{"formula": "Li2PdO2", "sg": "Immm", "case": "interstitial H", "xc": "ML-r2SCAN with HSE06 band edges", "remark": "further charges may be stable", "trap level Et − Ev (+1/0) [eV]": 1.97}